amorphous La₀.₄₁Zr₀.₃₂Al₀.₂₇O₀.₇₆₂N₀.₅₉₉ by ML-r²SCAN (remark: a learned potential made the glass) -> static dielectric constant ε_0 23.2
amorphous Al₀.₄₁Si₀.₃₈Zr₀.₂₁O₀.₂₈₄N₁.₀₀₇ by ML-r²SCAN (remark: a learned potential made the glass) -> static dielectric constant ε_0 13.1
amorphous Ge₁₆Si₂₀Te₆₄ by ML-r²SCAN (remark: a learned potential made the glass) -> static dielectric constant ε_0 15.0
a-Zr–Ta–O–N (36.3 at.% Zr, 1.9 at.% Ta, 30.9 at.% O and 30.9 at.% N) by ML-r²SCAN (remark: a learned potential made the glass) -> static dielectric constant ε_0 29.9
amorphous 89P₂O₅·11Bi₂O₃ by ML-r²SCAN (remark: a learned potential made the glass) -> static dielectric constant ε_0 6.92
amorphous Ge3Se81Te16 by ML-r²SCAN (remark: a learned potential made the glass) -> static dielectric constant ε_0 12.4
amorphous Si₀.₆₅Ba₀.₃₅O₁.₄₁₄N₀.₁₅₇ by ML-r²SCAN (remark: a learned potential made the glass) -> static dielectric constant ε_0 9.1
amorphous Si₆₆N₃₄ (density 2.651 g/cm³) by ML-r²SCAN (remark: a learned potential made the glass) -> static dielectric constant ε_0 13.7